Estimated by a model fitted to DFT

According to ML-predicted DFT-HSE06, interstitial C next to interstitial Li in zinc-blende GaAs (F-43m) (remark: shallow levels aren't counted) has an E(+/0) - E_VBM of 0.74 eV.
According to surrogate DFT-HSE06, Ga_N-Na_Si in beta-Si₃N₄ (P6₃/m, No. 176) (remark: shallow levels aren't counted) has an E_CBM - E(3+/2+) of 4.87 eV.
According to surrogate DFT-HSE06, Zn_W-Oᵢ in 2H-WS₂ (P6₃/mmc, No. 194) has a pairing energy (Zn_W′ + Oᵢ× ⇌ (Zn_W–Oᵢ)′, positive = bound) of 0.48 eV.
At the ML-estimated DFT-r2SCAN level, vacancy-mediated As diffusion on the O sublattice in HfO₂ (P2₁/c, No. 14) (monoclinic, triply positive) shows a migration barrier of 2.76 eV.
At the surrogate DFT-r2SCAN level, Bi interstitial migration in Al₂O₃ (R3̄c, No. 167) (corundum, net charge +5) shows a migration barrier of 4.67 eV.
At the estimated DFT-HSE06 level, Y_In-Crᵢ in ZnGaInO₄ (P2/m, No. 10) (ordered alloy phase) shows a pairing energy (neutral defects, positive = bound) of 0.2 eV.
According to surrogate DFT-HSE06, interstitial H next to interstitial Li in diamond-cubic Ge (Fd-3m) has a pairing energy (Hᵢ′ + Liᵢ• ⇌ (Hᵢ–Liᵢ)×, positive = bound) of 0.92 eV.
According to ML-DFT-HSE06, Y_Al-V_Al in rhombohedral AlLaO₃ (R3̄c, No. 167) has a pairing energy (neutral defects, positive = bound) of 0.47 eV.
At the ML-estimated DFT-r2SCAN level, vacancy-mediated H diffusion on the C sublattice in SiC (P6₃mc, No. 186) (4H, singly negative) shows a migration barrier of 2.82 eV.
According to ML-DFT-r2SCAN, Mn migration by the interstitial mechanism in ZnTe (F-43m) (zinc-blende, charge +1) has a migration barrier of 0.46 eV.
According to ML-DFT-HSE06, C on Si's site next to Fe on Si's site in diamond cubic Si (Fd-3m) has a pairing energy (C_Si× + Fe_Si× ⇌ (C_Si–Fe_Si)×, positive = bound) of 0.43 eV.
According to surrogate DFT-HSE06, F_O-Mnᵢ in cubic In₂O₃ has a pairing energy (F_O• + Mnᵢ• ⇌ (F_O–Mnᵢ)••, positive = bound) of -0.3 eV.